We study K0.983Na0.017EuSiO4, whose ML-estimated atomic volume is 14.25 Å³.

We study Re2PtH8O12 (P-1), whose ML-estimated atomic volume is 11.79 Å³.

We study C6Cs2FeMgO6, whose ML-estimated atomic volume is 15.98 Å³.

We study SrHg2P4, whose ML-estimated atomic volume is 22.9 Å³.

We study Ba5TmAl3TiO13, whose ML-estimated atomic volume is 15.14 Å³.

We study Sr3Zn5In2O11, whose ML-estimated atomic volume is 13.11 Å³.

We study CsCSAs, whose ML-estimated atomic volume is 29.5 Å³.

We study Ca0.52Er0.055F2.48, whose ML-estimated atomic volume is 15.59 Å³.

We study RbBCl4, whose ML-estimated atomic volume is 28.6 Å³.

We study CuGe2O6Tl2, whose ML-estimated atomic volume is 16.30 Å³.

We study Tb3Ge2BrO8, whose ML-estimated atomic volume is 14.15 Å³.

We study Na2SiP4H2O14, whose ML-estimated atomic volume is 11.38 Å³.

We study Ca3TeO5Br2, whose ML-estimated atomic volume is 17.13 Å³.

We study H2P2Cl2O7, whose ML-estimated atomic volume is 14.97 Å³.